# Predictions of a model fitted to DFT for materials that may not exist

ML-r2SCAN meta-GGA run on Tc solute in Ag at 850 K finished: ΔG_seg at grain boundaries = -0.03 eV
ML-r2SCAN meta-GGA run on Tl3ScF6 (space group Fm-3m, cubic), Sc/Tl site exchange, charge: 0 finished: ΔE for site exchange of a nearby atom pair = 2.03 eV
ML-r2SCAN+rVV10 with HSE06 band edges run on BiOI monolayer/As (0001) interface (remark: this method failed a lab check) finished: electron Schottky barrier = -0.18 eV
ML-r2SCAN with HSE06's shift run on amorphous Ge0.35As0.17S0.48 (remark: a learned potential made the glass; this method failed a lab check) finished: predicted Tauc gap = 1.39 eV
ML-r2SCAN meta-GGA run on Ca3Ge (space group Pm-3m, cubic) finished: predicted VBM–CBM gap = 0.00 eV
ML-r2SCAN+rVV10 with HSE06 band edges run on I4/mmm Ca4Bi2O(001) on I4/mmm SrO2(001) finished: VBO (film relative to the substrate) = 3.43 eV
ML-r2SCAN with HSE06's shift run on amorphous Hf0.78Sr0.17Al0.05O1.805 (remark: a learned potential made the glass; this method failed a lab check) finished: predicted Tauc gap = 5.56 eV
ML-r2SCAN with HSE06 band edges run on Bi6HfO8(PO4)2 (space group C2, monoclinic), Rh(O) defect, in the growth regime where the defect forms most readily (remark: further charges may be stable) finished: E_form (EF at midgap) = 2.98 eV
ML-r2SCAN meta-GGA run on Cs2BaS2O8 (space group R-3m), (01-15) surface finished: surface energy γ = 0.28 J m⁻²
ML-r2SCAN meta-GGA run on CaNiGe (space group P213, cubic) finished: ρ(300 K) = 32.6 μΩ-cm
ML-r2SCAN with HSE06 band edges run on VCoSi contact on Si (001), with F segregation (remark: this method failed a lab check) finished: electron Schottky barrier = 0.64 eV
ML-r2SCAN meta-GGA run on (Yb,Zr)Ox-inserted amorphous SiO2/HfO2 at a cation dose of 3.6×10¹⁴ cm⁻² (50% Yb, 50% Zr) (remark: a learned potential made the glass; this method failed a lab check; the HfO2 is largely crystalline) finished: change in threshold voltage = -0.148 V
ML-r2SCAN meta-GGA run on amorphous SiO2/HfO2 with a mixed-oxide dipole layer (75% Rb, 25% Mg) (remark: a learned potential made the glass; this method failed a lab check; the HfO2 is largely crystalline) finished: change in threshold voltage = -1.785 V
ML-r2SCAN meta-GGA run on (0 0 1)-oriented La4AuIn surface (space group P21/m, monoclinic) finished: workfunction = 2.79 eV
ML-r2SCAN+rVV10 run on amorphous Co68Nb32 oxide (remark: a learned potential made the glass) finished: E-modulus = 91 GPa
ML-r2SCAN with HSE06 band edges run on RuMo2Te4 (space group P1, triclinic), V(Mo) defect (remark: further charges may be stable) finished: E(+1/0) - E_VBM = 0.24 eV